These notes report only estimates from a machine-learned model of what the named methods would give, not calculations or measurements. Some random noise has been added.

Note on a single H interstitial at the amorphous Nb2O5/Si(001) interface (remark: an idealized interface; a learned potential made the glass): bulk-to-interface segregation energy with ML-estimated r2SCAN is about -1.5 eV.
The ML-estimated r2SCAN functional places the dopant segregation energy for the Cu interstitial at the buried interface of ZrMo2-covered Si(111) (remark: an idealized interface) at -1.3 eV.
Applied to an interstitial Pd atom sitting between the Ni2Si film and the Ge(001) surface (remark: an idealized interface), ML-estimated r2SCAN gives the interface segregation energy as -1.84 eV.
ML-estimated r2SCAN segregation energy (best interface site versus semiconductor bulk, negative values favour pile-up) for P on a host lattice site where ScRu meets Si(111) (remark: an idealized interface): -0.9 eV.
For a substitutional Sb atom located at the Si(111)/Ti5Sn3 boundary (remark: an idealized interface), we find the ML-estimated r2SCAN segregation energy (energy change on moving the dopant from inside the semiconductor to its most stable interface site) to be -1.32 eV.
The interface segregation energy obtained with ML-estimated r2SCAN for C on the Ge sublattice at the ZrGe2/Ge(001) interface (remark: an idealized interface) is -0.3 eV.
According to ML-estimated r2SCAN, the interfacial segregation energy (energy at the preferred interface site, taking the semiconductor interior as zero) for Pt at an interstitial site at the Ga/Si(111) interface (remark: an idealized interface) equals -2.72 eV.
Within the ML-estimated r2SCAN approximation, the segregation energy (best interface site versus semiconductor bulk, negative values favour pile-up) for the Hf_i defect at the interface that Si(001) forms with amorphous Ga0.9Al0.1O1.5 (remark: an idealized interface; a learned potential made the glass) takes the value about -3.11 eV.
The table lists the ML-estimated r2SCAN energy of segregation (dopant at the optimal interface site minus dopant in the semiconductor) for the amorphous Sc2O3/Si3Ge(001) interface with a single Sc interstitial (remark: an idealized interface; a learned potential made the glass) as -4.1 eV.
Within the ML-estimated r2SCAN approximation, the segregation energy (final minus initial energy as the dopant leaves the semiconductor interior for the best interface site) for Sn substituting for Si placed at the GdSi-on-SiGe(110) interface (remark: an idealized interface) takes the value -0.21 eV.
The table lists the ML-estimated r2SCAN segregation energy (final minus initial energy as the dopant leaves the semiconductor interior for the best interface site) for the Cu interstitial at an interface site in the CoSi2/Ge(111) stack (remark: an idealized interface) as -1.2 eV.
For the dopant segregation energy (positive if the dopant prefers the semiconductor interior to every interface site) of Al occupying one Si site at the buried interface of Sb-covered Si(110) (remark: an idealized interface), ML-estimated r2SCAN yields -0.1 eV.
With the ML-estimated r2SCAN functional, the interfacial dopant segregation energy for an interface between V and SiGe(110) containing the As-on-Si substitution (remark: an idealized interface) works out to -1.2 eV.
We consider In substituting for Ge at the plane of contact between TiN and Ge(110) (remark: an idealized interface), for which the ML-estimated r2SCAN interface segregation energy is -1.30 eV.
